# Estimates from a network trained on simulations for materials that may not exist (not first-principles results)

Calculations on the CdS(10$\bar{1}$0)–TiPt$_{3}$ interface with ML-r²SCAN yield an interface energy of 1.03 J/m².
With ML-r²SCAN, we obtain for the Si(110)–Fe$_{3}$Si interface, with interfacial N an interface energy of 1.62 J/m².
Calculations on the GaP(100)–Hf$_{2}$Cu interface with ML-r²SCAN yield an interface energy of -0.42 J/m².
Calculations on YGa6 on AlGaN2(0001) with ML-r²SCAN yield an interface energy of 1.01 J/m².
With ML-r²SCAN, we obtain for the GaAs(110)–Zr$_{2}$Ga interface an interface energy of 0.00 J/m².
Calculations on the Si(111)–ErSb interface, with interfacial Bi with ML-r²SCAN yield an interface energy of 0.86 J/m².
With ML-r²SCAN, we obtain for the 6H-SiC(000$\bar{1}$)–Yb$_{3}$Ge$_{5}$ interface an interface energy of 2.06 J/m².
Calculations on the diamond(111)–AuCu$_{3}$ interface with ML-r²SCAN yield an interface energy of 3.90 J/m².
Calculations on the GaP(100)–La$_{3}$Sn$_{7}$ interface with ML-r²SCAN yield an interface energy of 0.16 J/m².
With ML-r²SCAN, we obtain for the InAs(100)–ScGa interface an interface energy of -0.63 J/m².
Calculations on the β-Ga$_{2}$O$_{3}$($\bar{2}$01)–Ti$_{3}$Ga interface with ML-r²SCAN yield an interface energy of -2.96 J/m².
Calculations on the AlGaSb$_{2}$(001)–LaIr$_{2}$ interface with ML-r²SCAN yield an interface energy of 0.21 J/m².